Predictions of a model fitted to DFT for possibly hypothetical materials (not simulated directly)

Calculations on Fm-3m NaCl(100) on P63/mmc AgCoO2(0001) with ML-r2SCAN+rVV10 with HSE06 band edges yield a ΔEv (NaCl relative to AgCoO2) of -3.49 eV.

With ML-DFT-LDA, we obtain for the yttrium indium oxide YIn3O3 (space group I4132, #214) an estimated electronic band gap of 0.00 eV.

With ML-HSE, we obtain for the (10-10) surface of scandium gallium carbide ScGa3C3 (space group P63/mmc, #194) (from the bulk band edges) an ionization energy of 4.08 eV.

Calculations on the CaGe2O5(010) [P-1]/SrZn2As2(0001) [P-3m1] heterojunction with ML-r2SCAN+rVV10 with HSE06 band edges yield a ΔEv (CaGe2O5 relative to SrZn2As2) of -3.93 eV.

With ML-r2SCAN+rVV10, we obtain for amorphous Se-Sn-Te-Sb (30 at.% Sn, 29 at.% Te and 5 at.% Sb, balance Se) (remark: a learned potential made the glass) an E of 22.9 GPa.

With ML-r2SCAN+rVV10, we obtain for Al2HSb (space group I4mm, #107) a compression modulus of 48.4 GPa.

Calculations on ordered ZrTe1.75S0.25 (space group P-3m1, #164) with ML-DD-RSH-CAM with spin-orbit coupling yield an estimated electronic band gap of 0.14 eV.

With ML-r2SCAN+rVV10, we obtain for Cs2NaBiCl6 (space group Fm-3m) an electron effective mass m* of 0.72 m0.

Calculations on BaN2Nb2O11 (space group R-3m, #166) with ML-HSE yield an electronic contribution to the dielectric constant of 3.34.

Calculations on InAs(100) contacted by YGe with ML-r2SCAN with HSE06 band edges (remark: this method failed a lab check) yield a φBn of -0.61 eV.

Calculations on Te3Bi2 (space group P-3m1) (at 300 K) with ML-r2SCAN+rVV10 yield an isotopically pure lattice thermal conductivity of 1.72 W/mK.

Calculations on YPt5Ge2 (space group Immm) with ML-r²SCAN yield an elastic shear modulus of 57 GPa.